{"formula": "ScKFr2Cl6", "sg": "#2", "xc": "ML-r2SCAN+rVV10", "mean electron effective mass [electron masses]": 5.2}
{"formula": "In2Si3Ge6S", "sg": "P-1", "xc": "ML-r2SCAN", "mean electron effective mass [electron masses]": 0.158}
{"formula": "HgV7Cs3O20", "sg": "#139", "xc": "ML-r2SCAN", "mean electron effective mass [electron masses]": 4.0}
{"formula": "AcTaO4", "sg": "Cmc21", "case": "carriers: electrons", "xc": "ML-HSE06 without spin-orbit coupling, over all directions", "mean electron effective mass [electron masses]": 1.13}
{"formula": "SmRbPo2Se6", "sg": "#4", "xc": "ML-r2SCAN+rVV10", "mean electron effective mass [electron masses]": 0.44}
{"formula": "Ca6La2Mn5F30", "sg": "C2/c", "xc": "ML-r2SCAN+U", "mean electron effective mass [electron masses]": 21.5}
{"formula": "Mo3VRb6Br12Cl11", "sg": "#14", "xc": "ML-r2SCAN+U+rVV10", "mean electron effective mass [electron masses]": 9.2}
{"formula": "C5H5LiClN3O3", "sg": "#18", "xc": "ML-r2SCAN+rVV10", "mean electron effective mass [electron masses]": 7.2}
{"formula": "Sn2KN3", "sg": "#36", "xc": "ML-r2SCAN", "mean electron effective mass [electron masses]": 0.181}
{"formula": "K2Hg2PbO3Cl4", "sg": "#11", "xc": "ML-r2SCAN", "mean electron effective mass [electron masses]": 0.63}
{"formula": "BP4Te3Br3", "sg": "P21/m", "xc": "ML-r2SCAN+rVV10", "mean electron effective mass [electron masses]": 1.32}
{"formula": "PaOCl2", "sg": "#8", "xc": "ML-r2SCAN+rVV10", "mean electron effective mass [electron masses]": 9.0}
{"formula": "Ra2PdCrO6", "sg": "C2/m", "xc": "ML-r2SCAN+U", "mean electron effective mass [electron masses]": 9.6}
{"formula": "KCsGeSe2S", "sg": "#9", "xc": "ML-r2SCAN+rVV10", "mean electron effective mass [electron masses]": 1.14}
{"formula": "Zn4KSbO7", "sg": "#186", "xc": "ML-r2SCAN", "mean electron effective mass [electron masses]": 0.273}
{"formula": "NH4CdCl3", "sg": "#62", "xc": "ML-r2SCAN+rVV10", "mean electron effective mass [electron masses]": 0.42}
{"formula": "Sr4As2O", "sg": "#139", "xc": "ML-r2SCAN+rVV10", "mean electron effective mass [electron masses]": 0.30}
{"formula": "Na3LiPa4Te8O4", "sg": "P-1", "xc": "ML-r2SCAN", "mean electron effective mass [electron masses]": 9.6}
{"formula": "Cd2Na2O3", "sg": "#14", "xc": "ML-r2SCAN", "mean electron effective mass [electron masses]": 0.222}
{"formula": "Bi8IrO15", "sg": "P1", "xc": "ML-HSE06 with spin-orbit coupling where it matters, over all directions", "mean electron effective mass [electron masses]": 5.0}
{"formula": "Gd3BiO6", "sg": "R-3m", "xc": "ML-r2SCAN", "mean electron effective mass [electron masses]": 1.45}
{"formula": "Ag2Cu2Sc2GeO11", "sg": "#38", "xc": "ML-r2SCAN+U", "mean electron effective mass [electron masses]": 1.78}
{"formula": "AgGeBS4", "sg": "#82", "xc": "ML-r2SCAN", "mean electron effective mass [electron masses]": 0.84}
{"formula": "SrLiAsS3", "sg": "#14", "xc": "ML-r2SCAN, over all directions", "mean electron effective mass [electron masses]": 0.64}